Estimates from a network trained on simulations for possibly hypothetical materials (not first-principles results).

## BaAl2Ge2 in P21/c, #14, paired Al-on-Ge and Ge-on-Al antisites, charge: 0
ML-DFT-r2SCAN results
energy to exchange two nearby atoms: 1.30 eV

## SrHfF6 in Cmme, Sr and Hf on each other's sites, charge: 0
ML-DFT-r2SCAN results
energy to exchange two nearby atoms: 2.16 eV

## MnMo2O4 in Fd-3m, #227, paired Mn-on-Mo and Mo-on-Mn antisites, charge: 0
ML-DFT-r2SCAN results
energy to exchange two nearby atoms: 1.61 eV

## TiCr3 in Fm-3m, #225, paired Ti-on-Cr and Cr-on-Ti antisites, charge: 0
ML-DFT-r2SCAN results
energy to exchange two nearby atoms: 0.03 eV

## MgGa2Fe2Si2O10 in P4/nmm, #129, paired Si-on-Mg and Mg-on-Si antisites, charge: 0
ML-DFT-r2SCAN results
energy to exchange two nearby atoms: 3.76 eV

## SrTa2Si4O14 in Cm, #8, paired Ta-on-Si and Si-on-Ta antisites, charge: 0
ML-DFT-r2SCAN results
energy to exchange two nearby atoms: 2.00 eV

## BaRh2S4 in Pnma, #62, paired Ba-on-Rh and Rh-on-Ba antisites, charge: 0
ML-r²SCAN+rVV10 results
energy to exchange two nearby atoms: 4.96 eV

## Ba3Mg2As4 in C2/m, #12, paired As-on-Mg and Mg-on-As antisites, charge: 0
ML-r²SCAN+rVV10 results
energy to exchange two nearby atoms: 3.25 eV

## Cr2FeNi in Cmm2, Ni and Cr on each other's sites, charge: 0
ML-DFT-r2SCAN results
energy to exchange two nearby atoms: -0.01 eV

## La4S3 in R-3m, #166, paired La-on-S and S-on-La antisites, charge: 0
ML-r²SCAN+rVV10 results
energy to exchange two nearby atoms: 6.08 eV

## NaSrAs in P4/nmm, #129, paired As-on-Na and Na-on-As antisites, charge: 0
ML-DFT-r2SCAN results
energy to exchange two nearby atoms: 3.68 eV

## TiV2O6 in P2/c, V and Ti on each other's sites, charge: 0
ML-DFT-r2SCAN results
energy to exchange two nearby atoms: 0.09 eV

## Ba3Zn5 in Cmcm, #63, paired Zn-on-Ba and Ba-on-Zn antisites, charge: 0
ML-DFT-r2SCAN results
energy to exchange two nearby atoms: 1.95 eV

## Mn4Al2CrNi in P4/mmm, #123, paired Al-on-Ni and Ni-on-Al antisites, charge: 0
ML-DFT-r2SCAN results
energy to exchange two nearby atoms: 0.22 eV

## GaTl in Pm-3m, #221, paired Tl-on-Ga and Ga-on-Tl antisites, charge: 0
ML-DFT-r2SCAN results
energy to exchange two nearby atoms: 0.27 eV

## HfTi2Sb in P42/mmc, #131, paired Ti-on-Hf and Hf-on-Ti antisites, charge: 0
ML-DFT-r2SCAN results
energy to exchange two nearby atoms: 0.06 eV

## BaMg2IrGa in P4/mmm, #123, paired Ir-on-Ba and Ba-on-Ir antisites, charge: 0
ML-DFT-r2SCAN results
energy to exchange two nearby atoms: 5.58 eV

## ScFe4Co3 in P4/mmm, #123, paired Co-on-Fe and Fe-on-Co antisites, charge: 0
ML-DFT-r2SCAN results
energy to exchange two nearby atoms: -0.02 eV

## Sc6CP3 in Cmcm, #63, paired C-on-P and P-on-C antisites, charge: 0
ML-DFT-r2SCAN results
energy to exchange two nearby atoms: 1.40 eV

## CsRb2LaF6 in C2/m, #12, paired La-on-Cs and Cs-on-La antisites, charge: 0
ML-DFT-r2SCAN results
energy to exchange two nearby atoms: 1.10 eV

## Ca5InFe2CuPd3 in I4/mmm, #139, paired Fe-on-In and In-on-Fe antisites, charge: 0
ML-DFT-r2SCAN results
energy to exchange two nearby atoms: 0.74 eV

## CeIr3O8 in Immm, #71, paired Ir-on-Ce and Ce-on-Ir antisites, charge: 0
ML-DFT-r2SCAN results
energy to exchange two nearby atoms: 2.60 eV

## Cu2MgSnTe3S in Cm, Cu and Mg on each other's sites, charge: 0
ML-r²SCAN+rVV10 results
energy to exchange two nearby atoms: 0.09 eV

## Cs2TlIn3F12 in R-3m, #166, paired Tl-on-In and In-on-Tl antisites, charge: 0
ML-DFT-r2SCAN results
energy to exchange two nearby atoms: 0.88 eV

## ZnCo2F8 in P21/c, #14, paired Co-on-Zn and Zn-on-Co antisites, charge: 0
ML-DFT-r2SCAN results
energy to exchange two nearby atoms: 0.79 eV

## Sr2Nb5O9 in P4/mmm, #123, paired Sr-on-Nb and Nb-on-Sr antisites, charge: 0
ML-DFT-r2SCAN results
energy to exchange two nearby atoms: 5.89 eV

## TiCr2O4 in Fd-3m, Ti and Cr on each other's sites, charge: 0
ML-r²SCAN+U results
energy to exchange two nearby atoms: 0.27 eV

## Nd3InC in Pm-3m, #221, paired C-on-In and In-on-C antisites, charge: 0
ML-DFT-r2SCAN results
energy to exchange two nearby atoms: 4.20 eV

## TlAl3F10 in Pmma, Al and Tl on each other's sites, charge: 0
ML-DFT-r2SCAN results
energy to exchange two nearby atoms: 4.52 eV

## LaPd2Cu in Pnma, #62, paired Pd-on-La and La-on-Pd antisites, charge: 0
ML-DFT-r2SCAN results
energy to exchange two nearby atoms: 2.82 eV

## Cs2InAsTe in Ima2, #46, paired As-on-In and In-on-As antisites, charge: 0
ML-r²SCAN+rVV10 results
energy to exchange two nearby atoms: 1.82 eV

## GeO2 in Cm, #8, paired Ge-on-O and O-on-Ge antisites, charge: 0
ML-r²SCAN+rVV10 results
energy to exchange two nearby atoms: 8.73 eV